{"compound": "CsNaTe", "space_group": "P4/nmm", "system": "Sb on Te's site", "method": "ML-r2SCAN+rVV10 with HSE06 band edges", "remark": "further charges may be stable", "transition level above valence band (+1/0) [eV]": 0.44}
{"compound": "Sr2SbN3", "space_group": "No. 36", "system": "Sb_N defect", "method": "ML-DD-RSH-CAM", "remark": "further charges may be stable", "transition level above valence band (+1/0) [eV]": 1.29}
{"compound": "TaLi7O6", "space_group": "No. 146", "system": "Ta_Li defect", "method": "ML-HSE06 hybrid DFT", "remark": "further charges may be stable", "transition level above valence band (+1/0) [eV]": 4.81}
{"compound": "PtCa2O4", "space_group": "No. 55", "system": "F_O defect", "method": "ML-HSE06 hybrid DFT", "remark": "further charges may be stable", "transition level above valence band (+1/0) [eV]": 1.48}
{"compound": "Sr2OCN2", "space_group": "No. 166", "system": "Eu_Sr defect", "method": "ML-r2SCAN with HSE06 band edges", "remark": "further charges may be stable", "transition level above valence band (+1/0) [eV]": 2.20}
{"compound": "Ca10Zn14Ga3N19", "space_group": "P21", "system": "N vacancy", "method": "ML-HSE06 hybrid DFT", "remark": "further charges may be stable", "transition level above valence band (+1/0) [eV]": 2.17}
{"compound": "PbSnV2O8", "space_group": "C2/c", "system": "interstitial O", "method": "ML-DD-RSH-CAM", "remark": "further charges may be stable", "transition level above valence band (+1/0) [eV]": 1.89}
{"compound": "Sr3C2As4", "space_group": "No. 122", "system": "O_As defect", "method": "ML-HSE06 hybrid DFT", "remark": "further charges may be stable", "transition level above valence band (+1/0) [eV]": 0.89}
{"compound": "InGaN2", "space_group": "I-42d", "system": "O on N's site", "method": "ML-HSE06 hybrid DFT", "remark": "further charges may be stable", "transition level above valence band (+1/0) [eV]": 1.50}
{"compound": "SnCu2Ga2MnSe6", "space_group": "No. 15", "system": "Si_Ga defect", "method": "ML-HSE06 hybrid DFT", "remark": "further charges may be stable", "transition level above valence band (+1/0) [eV]": 1.21}
{"compound": "NbS3", "space_group": "P-1", "system": "P on S's site", "method": "ML-r2SCAN+rVV10 with HSE06 band edges", "remark": "further charges may be stable", "transition level above valence band (+1/0) [eV]": 0.51}
{"compound": "Mg2TeSe", "space_group": "No. 122", "system": "Ga_Se defect", "method": "ML-r2SCAN+rVV10 with HSE06 band edges", "remark": "further charges may be stable", "transition level above valence band (+1/0) [eV]": 1.50}